Machine-learning estimates, not calculations

* 3C-SiC [F-43m], Cl on C's site next to interstitial vanadium (V, which isn't a vacancy): ML-estimated HSE06 binding energy (Fermi level in the middle of the gap, positive means attraction) -0.36 eV
* beta-silicon nitride [No. 176], lanthanum incorporated on the silicon sublattice adjacent to sodium incorporated on the silicon sublattice: ML-estimated HSE06 (remark: shallow levels aren't counted) transition level ε(3−/2−) measured down from the CBM 2.89 eV
* monoclinic hafnia, tellurium incorporated on the oxygen sublattice adjacent to zirconium incorporated on the hafnium sublattice: surrogate HSE06 (remark: shallow levels aren't counted) transition level ε(2+/4+) measured from the VBM 1.31 eV
* GaAs [F-43m], Fe migration by the interstitial mechanism, zinc-blende, charge +2: ML-r²SCAN migration barrier 0.57 eV
* zircon (ZrSiO4), aluminum incorporated on the silicon sublattice adjacent to a carbon interstitial: ML-HSE06 binding energy (Al(Si)^1- + C(i)^0 ⇌ (Al(Si)-C(i))^1-, positive means attraction) 0.33 eV
* diamond cubic silicon [No. 227], nitrogen at a substitutional site adjacent to a chromium interstitial: estimated HSE06 binding energy (neutral defects, positive means attraction) 2.1 eV
* cubic yttria, tin incorporated on the yttrium sublattice adjacent to titanium incorporated on the yttrium sublattice: estimated HSE06 (remark: shallow levels aren't counted) transition level ε(3−/2−) measured from the VBM 5.48 eV
* HfSiO4 [I41/amd], S migration by the vacancy mechanism, zircon-type, on O's site, paired with a vacancy of O, charge +1: ML-predicted r²SCAN migration barrier 3.24 eV
* fluorite cerium dioxide, carbon incorporated on the oxygen sublattice adjacent to iron incorporated on the cerium sublattice: ML-predicted HSE06 (remark: shallow levels aren't counted) transition level ε(2+/3+) measured from the VBM 2.09 eV
* 2H-MoS2 [P63/mmc], Fe on Mo's site next to O on S's site: ML-estimated HSE06 binding energy (Fe(Mo)^0 + O(S)^0 ⇌ (Fe(Mo)-O(S))^0, positive means attraction) 0.01 eV
* zinc-blende InP [F-43m], Nb on In's site next to Se on P's site: surrogate HSE06 binding energy (Nb(In)^0 + Se(P)^1+ ⇌ (Nb(In)-Se(P))^1+, positive means attraction) 0.31 eV
* rutile stannic oxide [No. 136], fluorine incorporated on the oxygen sublattice adjacent to a lithium interstitial: estimated HSE06 binding energy (neutral defects, positive means attraction) -0.34 eV
* wurtzite gallium(III) nitride [No. 186], manganese incorporated on the gallium sublattice adjacent to phosphorus incorporated on the nitrogen sublattice: estimated HSE06 binding energy (Mn(Ga)^1- + P(N)^0 ⇌ (Mn(Ga)-P(N))^1-, positive means attraction) 0.12 eV
* C (carbon) [No. 227], cobalt interstitial adjacent to an oxygen interstitial: ML-estimated HSE06 binding energy (Fermi level at the conduction band minimum, positive means attraction) 2.16 eV
* GeO2 [P3121], Cu migration by the interstitial mechanism, α-quartz, charge 0: estimated HSE06 migration barrier 0.25 eV
* tetragonal STO, gallium incorporated on the strontium sublattice adjacent to antimony incorporated on the strontium sublattice: ML-HSE06 (remark: shallow levels aren't counted) transition level ε(2−/0) measured from the VBM 3.23 eV